Worth remembering: Cu2FeAl [Fm-3m, #225] has an ML-estimated second-order elastic constant C44 of 93 GPa.
pretty sure the ML-estimated formation enthalpy of LiBrO3 is -0.76 eV/atom
Answer: the room-temperature ML-estimated E_g of Cl3La5P2S9 is 3.3 eV.
Short answer: ML-estimated C_13 of F2 is 3.5 GPa.
V3NiS6 (ML-estimated total thermal conductivity: 4.73 W/m·K)
The ML-estimated Young's modulus E of Ir2MnO4 (room temperature) is 148 GPa.
It is well established that the ML-estimated band-gap energy of InRbK2P2 is 1.62 electron volts.
The ML-estimated formation enthalpy of GdO lies near -3.32 eV atom⁻¹.
Quick answer: Ho0.05Tm0.95 has a room-temperature ML-estimated H_V of 0.99 gigapascals.
Correction: the ML-estimated enthalpy of formation of Rh3Y is -0.47 eV per atom.
ML-estimated band gap [GaAs0.87Bi0.13] = 0.33 electronvolts
Here, KAs2WO8 has an ML-estimated Debye temperature of 270 K.
The tabulated ML-estimated Debye temperature Θ_D of Ta4ZrMg2B4C7 is 551 K.
In Se0.9S0.1 the ML-estimated band gap is 2.02 eV at room temperature.
Parameter used for K0.4Li0.6F — ML-estimated fundamental gap: 12.13 electron volts
The ML-estimated band gap characteristic of SmZn3As2.25P0.75 (Pnma, #62) is 0.46 eV.